Surrogate-model predictions

* 4H-SiC [P63mc], nearest-neighbor pair of a Co_i interstitial and bromine on the silicon site: ML-HSE06 binding energy (positive if they attract) (Br_Si(+1) + Co_i(+1) → Br_Si–Co_i(+2)) 0.23 eV
* monoclinic ZrO2, complex of tungsten on the zirconium site and a C_i interstitial: ML-estimated HSE06 binding energy (attraction positive) for W_Zr(+1) + C_i(0) → W_Zr–C_i(+1) 1.28 eV
* Si2N2O [Cmc21], nearest-neighbor pair of Sb on the Si site and Be in place of one Si atom: ML-HSE06 complex binding energy with E_F at the valence band's top 0.42 eV
* MgO [Fm-3m], Zr_Mg substitutional defect and an empty O lattice site side by side: surrogate HSE06 binding energy (positive if they attract) (Zr_Mg(+1) + v_O(0) → Zr_Mg–v_O(+1)) 0.6 eV